Machine-learning estimates, not calculations

crystal & symmetry & system & theory & remark & result \\
\hline
beta-Si3N4 & - & single Mg atom replacing Si adjacent to Be at a site normally held by Si & estimated HSE06 & - & binding energy (Fermi level at the valence band's top) 1.51 eV \\
rutile SnO2 & - & N atom at an interstitial site beside Ge replacing a Sn atom & estimated HSE06 & shallow levels aren't counted & +2/+1 transition level relative to the CBM (downward) 1.41 eV \\
wurtzite GaN & P63mc & complex of Li on the Ga sublattice and an extra Ga atom between lattice sites at nearest-neighbour separation & ML-predicted HSE06 & - & pair binding energy for a Fermi level at the conduction band's bottom 3.19 eV \\
2H-MoS2 & P63/mmc & 1NN complex of Mg occupying one Mo site with O occupying one S site & ML-estimated HSE06 & - & binding energy (Fermi level at mid-gap) 0.63 eV \\
α-Al2O3 & R-3c & vacancy of O next to interstitial Li & estimated HSE06 & - & fixed-charge binding energy (q = +3) -0.47 eV \\
InGaZnO4 & P2/m & Sn on the Ga sublattice in the first coordination shell of Sn on the Zn sublattice, an ordered alloy & ML-predicted HSE06 & - & binding energy (attraction positive) for Sn_Ga(+1) + Sn_Zn(+2) → Sn_Ga–Sn_Zn(+3) -0.66 eV \\
bixbyite In2O3 & Ia-3 & Ca on In's site next to interstitial O & ML-estimated HSE06 & - & binding energy of the -1 complex 0.46 eV \\
wurtzite AlN & P63mc & As substituting for N next to a C atom occupying a N site & ML-predicted HSE06 & shallow levels aren't counted & thermodynamic charge transition level (+3/+2) from the valence band 0.58 eV \\